Surrogate-model predictions

Ti_int(+3) in HfSiO4 (I41/amd) (zircon-type) was studied in surrogate r2SCAN, where its activation energy for migration equals 0.62 eV.
Within estimated r2SCAN, Hf atom at an interstitial site with charge +4 in ZrSiO4 (zircon-type) is found to have an activation energy for migration of 1.04 eV.
Mobile interstitial Bi in the +1 charge state in zinc-blende GaSb was studied in ML-estimated HSE06, where its migration barrier equals 1.13 eV.
Ca(Co) diffusing via V(Co) in CoSi2 (Fm-3m) (fluorite-type) was studied in ML-r2SCAN, where its energy barrier for diffusion (excluding formation) equals 2.85 eV.
I substituting Pt and migrating via a Pt vacancy in Pt (fcc) was studied in ML-r2SCAN, where its long-range migration barrier equals 1.2 eV.
Within estimated HSE06, B_int carrying total charge +1 in Ga2O3 (β-phase) is found to have a hopping barrier for long-range diffusion of 1.19 eV.
Within estimated HSE06, the +1 state of F_O bound to a nearest-neighbour O vacancy in rutile TiO2 is found to have a migration enthalpy of 1.84 eV.
The +1 state of Ni_int in GaN (P63mc) (wurtzite) was studied in ML-estimated HSE06, where its rate-limiting migration barrier equals 0.79 eV.
Within ML-r2SCAN, Hf on the Ti site paired with a Ti vacancy in TiN (rock-salt) is found to have a kinetic barrier to long-range diffusion of 4.51 eV.
Interstitial Au atoms, q = -1 in fluorite CaF2 was studied in ML-HSE06, where its activation energy for migration equals 1.13 eV.
Vanadium migration by the interstitial mechanism in SiC (P63mc) (4H, charge +2) was studied in ML-predicted DFT (r2SCAN), where its migration barrier equals 3.16 eV.
Mobile interstitial Pd carrying total charge +3 in Cu2O (cuprite) was studied in ML-estimated HSE06, where its rate-limiting migration barrier equals 0.83 eV.
Ti in interstitial configuration in the +1 charge state in zinc-blende ZnS was studied in ML-predicted r2SCAN, where its kinetic barrier to long-range diffusion equals 1.3 eV.
Cr on interstitial sites in charge state +1 in LaAlO3 (R-3c) (rhombohedral) was studied in surrogate r2SCAN, where its migration energy equals 1.64 eV.
Within estimated r2SCAN, Au migration by the interstitial mechanism in YOF (R-3m) (rhombohedral, charge +1) is found to have a migration barrier of 1.35 eV.
Within ML-HSE06, N_O + V_O complex [-1] in ZnO (wurtzite) is found to have an energy barrier for diffusion (excluding formation) of 2.79 eV.